Machine-learning estimates, not calculations

According to surrogate r²SCAN+rVV10, tetragonal Mo5Si3(101) deposited on cubic YbHg(110) has a work of separation of 2.69 J m-2. According to surrogate r²SCAN+rVV10, orthorhombic LaAsTe(001) deposited on rhombohedral KHoS2(10-14) has a work of separation of 0.82 J m-2. At the surrogate r²SCAN+rVV10 level, hexagonal LaGa2(0001) deposited on CsCl-type TbZn(100) shows a work of separation of 2.71 J m-2. At the surrogate r²SCAN+rVV10 level, cubic GaN(111)B deposited on trigonal HfS2(0001) shows a work of separation of 0.58 J m-2. According to surrogate r²SCAN+rVV10, Fd-3m ZnCr2O4(100) on Fm-3m CoO(100) has a work of separation of 1.49 J m-2. According to surrogate r²SCAN+rVV10, Os(0001) on Ca-ended CaTiO3(010) (orthorhombic perovskite structure) (remark: this method failed a lab check: a work of adhesion's change between two substrates) has a work of separation of 0.95 J m-2. According to surrogate r²SCAN+rVV10, rhombohedral RbHoS2(10-14) deposited on rhombohedral KYS2(10-14) has a work of separation of 1.04 J m-2. According to surrogate r²SCAN+rVV10, fcc Au(111) deposited on tetragonal NbPd3(001) has a work of separation of 3.38 J m-2.